Estimated by a model fitted to DFT

fluorite-type NiSi2, C_Ni–V_Ni complex
functional: ML-r2SCAN
kinetic barrier to long-range diffusion: 2.81 eV

HfSiO4, interstitially diffusing W in the +3 charge state, zircon-type
functional: estimated HSE06
migration barrier: 1.06 eV

zinc-blende GaP, Mn_i, q = 0
functional: surrogate HSE06
migration barrier: 0.52 eV

ZnTe [F-43m], palladium migration by the interstitial mechanism, zinc-blende, charge +2
functional: ML-estimated r2SCAN
energy barrier for diffusion (excluding formation): 0.64 eV

bulk hexagonal BN, 1NN complex of Ti substituting for B with substitutional F on the N site
functional: ML-predicted HSE06
complex binding energy, F_N(+1) + Ti_B(+1) → F_N–Ti_B(+2): 1.15 eV

β-Si3N4, substitutional Mg on the Si site adjacent to the Fe_i defect
functional: ML-HSE06
binding energy (positive if they attract) (Mg_Si(0) + Fe_i(+2) → Mg_Si–Fe_i(+2)): 2.71 eV

4H-SiC, S-on-Si substitution immediately neighbouring substitutional Ti on the Si site
functional: ML-predicted HSE06
binding energy (positive if they attract) (S_Si(0) + Ti_Si(-1) → S_Si–Ti_Si(-1)): 0.65 eV

Si, As on Si moving with a neighbouring V_Si with charge +1, diamond-cubic
functional: ML-predicted r2SCAN
diffusion barrier: 1.14 eV